Surrogate-model predictions for materials that may not exist:

GaAs0.8125P0.1875/GaSb on AlAs0.625Sb0.375(001); ML-HSE06+SOC (remark: this method failed a lab check); valence band offset of GaAs0.8125P0.1875 with respect to GaSb -0.74 eV
Al0.125Ga0.875As/MgS0.9375Se0.0625 on GaAs(001); ML-HSE06+SOC (remark: this method failed a lab check); valence band offset of Al0.125Ga0.875As with respect to MgS0.9375Se0.0625 2.40 eV
AlAs0.625Sb0.375/AlAs0.75P0.25 on InP(001); ML-HSE06+SOC (remark: this method failed a lab check); valence band offset of AlAs0.625Sb0.375 with respect to AlAs0.75P0.25 0.38 eV
GeSn (Sn content 12.5%)/Si0.21875Ge0.6875Sn0.09375 heterostructure, pseudomorphic on Ge(110); ML-HSE06+SOC (remark: this method failed a lab check); valence band offset of Ge0.875Sn0.125 with respect to Si0.21875Ge0.6875Sn0.09375 0.27 eV
Hg0.1875Zn0.75Cd0.0625Te/indium arsenide heterostructure, pseudomorphic on Hg0.25Mg0.75Se(001); ML-HSE06+SOC (remark: this method failed a lab check); valence band offset of Hg0.1875Zn0.75Cd0.0625Te with respect to InAs 0.17 eV
magnesium selenide/ZnSSe (Se content 75%) heterostructure, pseudomorphic on GaAs(001); ML-HSE06+SOC (remark: this method failed a lab check); valence band offset of MgSe with respect to ZnS0.25Se0.75 -0.70 eV
AlGaN (Al content 18.75%)/In0.25Al0.6875Ga0.0625N heterostructure, pseudomorphic on GaN(10−10); ML-HSE06+SOC (remark: this method failed a lab check); valence band offset of Al0.1875Ga0.8125N with respect to In0.25Al0.6875Ga0.0625N 0.08 eV
InGaSb (In content 25%)/InAsSb (Sb content 43.75%) heterostructure, pseudomorphic on GaSb(001); ML-HSE06+SOC (remark: this method failed a lab check); valence band offset of In0.25Ga0.75Sb with respect to InAs0.5625Sb0.4375 0.23 eV
ZnCdSe (Zn content 25%)/CdMgSe (Cd content 56.25%) heterostructure, pseudomorphic on Hg0.25Mg0.75Se(110); ML-HSE06+SOC (remark: this method failed a lab check); valence band offset of Zn0.25Cd0.75Se with respect to Cd0.5625Mg0.4375Se 0.33 eV
AlAs0.9375Sb0.0625/In0.1875Al0.8125As0.0625P0.9375 on GaAs(001); ML-HSE06+SOC (remark: this method failed a lab check); valence band offset of AlAs0.9375Sb0.0625 with respect to In0.1875Al0.8125As0.0625P0.9375 0.44 eV
InGaAs (In content 43.75%)/In0.875Ga0.125As0.6875P0.3125 heterostructure, pseudomorphic on InP(001); ML-HSE06+SOC (remark: this method failed a lab check); valence band offset of In0.4375Ga0.5625As with respect to In0.875Ga0.125As0.6875P0.3125 0.07 eV
ZnCdTe (Zn content 31.25%)/Hg0.375Cd0.625S0.6875Te0.3125 heterostructure, pseudomorphic on Zn0.5Mg0.5Te(110); ML-HSE06+SOC (remark: this method failed a lab check); valence band offset of Zn0.3125Cd0.6875Te with respect to Hg0.375Cd0.625S0.6875Te0.3125 0.37 eV
AlGaAs (Al content 62.5%)/Zn0.8125Mg0.1875S0.875Te0.125 heterostructure, pseudomorphic on Ge(001); ML-HSE06+SOC (remark: this method failed a lab check); valence band offset of Al0.625Ga0.375As with respect to Zn0.8125Mg0.1875S0.875Te0.125 0.80 eV
indium phosphide/ZnSSe (Se content 75%) heterostructure, pseudomorphic on Ge(110); ML-HSE06+SOC (remark: this method failed a lab check); valence band offset of InP with respect to ZnS0.25Se0.75 0.80 eV
AlGaAs (Al content 81.25%)/InGaP (In content 37.5%) heterostructure, pseudomorphic on AlP(001); ML-HSE06+SOC (remark: this method failed a lab check); valence band offset of Al0.8125Ga0.1875As with respect to In0.375Ga0.625P 0.06 eV
GaPSb (Sb content 25%)/InGaP (In content 75%) heterostructure, pseudomorphic on GaAs(001); ML-HSE06+SOC (remark: this method failed a lab check); valence band offset of GaP0.75Sb0.25 with respect to In0.75Ga0.25P 0.45 eV
GaAsSb (Sb content 31.25%)/aluminum arsenide heterostructure, pseudomorphic on InP(001); ML-HSE06+SOC (remark: this method failed a lab check); valence band offset of GaAs0.6875Sb0.3125 with respect to AlAs 0.77 eV
GaAs0.125Sb0.875/AlAs0.75P0.25 on GaAs0.875P0.125(001); ML-HSE06+SOC (remark: this method failed a lab check); valence band offset of GaAs0.125Sb0.875 with respect to AlAs0.75P0.25 1.78 eV
AlAsSb (Sb content 31.25%)/In0.125Al0.75Ga0.125As0.1875Sb0.8125 heterostructure, pseudomorphic on GaSb(001); ML-HSE06+SOC (remark: this method failed a lab check); valence band offset of AlAs0.6875Sb0.3125 with respect to In0.125Al0.75Ga0.125As0.1875Sb0.8125 -0.21 eV
AlAsP (P content 31.25%)/Al0.5Ga0.5As0.75P0.25 heterostructure, pseudomorphic on GaAs(001); ML-HSE06+SOC (remark: this method failed a lab check); valence band offset of AlAs0.6875P0.3125 with respect to Al0.5Ga0.5As0.75P0.25 -0.32 eV
InAsP (P content 75%)/In0.3125Ga0.6875As0.8125P0.1875 heterostructure, pseudomorphic on AlAs(001); ML-HSE06+SOC (remark: this method failed a lab check); valence band offset of InAs0.25P0.75 with respect to In0.3125Ga0.6875As0.8125P0.1875 -0.13 eV
In0.625Ga0.375As/In0.5625Al0.4375As on InP(110); ML-HSE06+SOC (remark: this method failed a lab check); valence band offset of In0.625Ga0.375As with respect to In0.5625Al0.4375As 0.26 eV
In0.4375Ga0.5625Sb/AlAs0.25Sb0.75 on GaSb(001); ML-HSE06+SOC (remark: this method failed a lab check); valence band offset of In0.4375Ga0.5625Sb with respect to AlAs0.25Sb0.75 0.67 eV
Al0.5Ga0.5Sb/AlAs0.875P0.125 on GaAs(001); ML-HSE06+SOC (remark: this method failed a lab check); valence band offset of Al0.5Ga0.5Sb with respect to AlAs0.875P0.125 1.59 eV
InAlP (In content 62.5%)/AlGaAs (Al content 25%) heterostructure, pseudomorphic on GaAs(001); ML-HSE06+SOC (remark: this method failed a lab check); valence band offset of In0.625Al0.375P with respect to Al0.25Ga0.75As -0.48 eV
In0.625Ga0.375As0.9375P0.0625/Al0.3125Ga0.6875As0.4375Sb0.5625 heterostructure, pseudomorphic on GaAs(001); ML-HSE06+SOC (remark: this method failed a lab check); valence band offset of In0.625Ga0.375As0.9375P0.0625 with respect to Al0.3125Ga0.6875As0.4375Sb0.5625 -0.39 eV
GaAsP (P content 50%)/InGaAs (In content 37.5%) heterostructure, pseudomorphic on GaAs(001); ML-HSE06+SOC (remark: this method failed a lab check); valence band offset of GaAs0.5P0.5 with respect to In0.375Ga0.625As -0.30 eV
InGaAs (In content 93.75%)/InGaP (In content 87.5%) heterostructure, pseudomorphic on CdS(001); ML-HSE06+SOC (remark: this method failed a lab check); valence band offset of In0.9375Ga0.0625As with respect to In0.875Ga0.125P 0.57 eV
ZnCdSe (Zn content 68.75%)/indium phosphide heterostructure, pseudomorphic on Zn0.75Cd0.25Se(001); ML-HSE06+SOC (remark: this method failed a lab check); valence band offset of Zn0.6875Cd0.3125Se with respect to InP -0.44 eV
In0.125Al0.875As0.625Sb0.375/Al0.9375Ga0.0625As0.625Sb0.375 on In0.125Al0.875As(110); ML-HSE06+SOC (remark: this method failed a lab check); valence band offset of In0.125Al0.875As0.625Sb0.375 with respect to Al0.9375Ga0.0625As0.625Sb0.375 0.08 eV
indium antimonide/InGaN (In content 25%) heterostructure, pseudomorphic on Mg0.125Zn0.875O(0001); ML-HSE06+SOC (remark: this method failed a lab check); valence band offset of InSb with respect to In0.25Ga0.75N 1.90 eV
AlGaAs (Al content 93.75%)/GaAsP (P content 56.25%) heterostructure, pseudomorphic on GaAs(001); ML-HSE06+SOC (remark: this method failed a lab check); valence band offset of Al0.9375Ga0.0625As with respect to GaAs0.4375P0.5625 -0.39 eV